Properties predicted by machine learning for possibly hypothetical materials (not calculations)

Li in Ir at 900 K was studied in ML-r2SCAN meta-GGA, where its grain boundary segregation free energy equals -0.34 eV. Within ML-r²SCAN and HSE06, Mo10Pd9Pt6O45 [I4/mmm] is found to have an optical permittivity ε_opt of 7.50. Within ML-r2SCAN meta-GGA, Zr3Rh3Fe [Cmcm] is found to have a room-temperature resistivity of 74 μΩ·cm. ThSb2As5PRu2 [P-1] was studied in ML-HSE06 hybrid DFT, where its predicted E_gap equals 0.62 eV. Within ML-r²SCAN+rVV10, a (11-23)-oriented surface of Sr2Zr7O16 [R-3] is found to have a VBM depth below vacuum of 6.55 eV. the interface between Ta5Si3 and α-Ga2O3 (0001) was studied in ML-r²SCAN with HSE06 band edges (remark: this method failed a lab check), where its φBn equals 0.51 eV. Within ML-r²SCAN+rVV10, Sr3Sn2O7 (100) (Cmcm) on a Ta2AlC (0001) (P6_3/mmc) substrate, lattice match 2 (remark: this method failed a lab check) is found to have a separation work of 1.87 J m-2. Within ML-r²SCAN with HSE06's shift, melt-quenched amorphous La0.6Sc0.4O1.5 (remark: a learned potential made the glass; this method failed a lab check) is found to have a predicted Tauc gap of 5.13 eV. Hf2PdIn2 [P4/mbm] was studied in ML-r2SCAN meta-GGA, where its predicted E_gap equals 0.00 eV. the interface between V3Si and GaAs (001) was studied in ML-r2SCAN meta-GGA, where its interface energy per unit area equals 0.89 J m-2. Within ML-r²SCAN+rVV10 with HSE06 band edges, SiC2N4 (110) (Pn-3m) on top of SiC (111)B (F-43m), lattice match 2 is found to have a valence-band offset (film minus the substrate) of -1.04 eV. Within ML-DFT-LDA, a (211)-oriented surface of Ti2NbSb [P4_2/mmc] is found to have a workfunction of 4.00 eV. melt-quenched amorphous W0.68Ta0.23Hf0.09O2.795 was studied in ML-r²SCAN+rVV10 (remark: a learned potential made the glass), where its formation energy relative to the pure elements equals -2.50 eV/atom. Within ML-r2SCAN meta-GGA, Ba3IrPt2Sn3 [P-62m] is found to have a shear modulus of 25.1 GPa. AgGeSb [C2] was studied in ML-HSE06 hybrid DFT, where its predicted E_gap equals 0.00 eV. Within ML-r2SCAN meta-GGA, a (301)-oriented surface of Ce5PS4 [I4/mmm] is found to have a workfunction of 2.22 eV. N on the O site (N(O)) in MnAl10O16 [R3m] was studied in ML-HSE06 hybrid DFT (remark: further charges may be stable), where its trap level Et − Ev (1-/0) equals 1.11 eV. (N2)(N2O4) [P2_1/c] was studied in ML-r²SCAN+rVV10, where its hole mass equals 6.9 m_e. Within ML-DFT (PBEsol), the (10-14) surface of GeTaN2 [P63/mmc] is found to have a workfunction of 4.46 eV. Within ML-r²SCAN+rVV10, Be2ZnMnTe4 [I-42m] is found to have a predicted E_gap of 1.82 eV. Within ML-HSE06 with spin–orbit coupling, the CdTe0.1875S0.8125–AlSb heterointerface, coherently strained to (001)-oriented HgTe (remark: this method failed a lab check) is found to have a valence-band offset (first layer minus the second layer) of -0.88 eV. Within ML-r2SCAN meta-GGA, Ca2WTeO8 [P2_1/c] is found to have a static relative permittivity of 11.5. Y2PtAu3Ga4 [P-4m2] was studied in ML-r2SCAN meta-GGA, where its Drude plasma frequency equals 5.18 eV. Within ML-r²SCAN+rVV10, the (01-13) surface of AgMo2As3S8O4 [P3m1] is found to have a VBM depth below vacuum of 5.67 eV.